Properties predicted by machine learning for known or invented materials (not calculations).

a-Ge$_{20}$As$_8$Te$_{49}$S$_{23}$ | an ML model of a learned potential | density: 4.6 g/cm3
amorphous Ta48La41Si11 oxide | an ML model of a learned potential | density: 6.1 g/cm3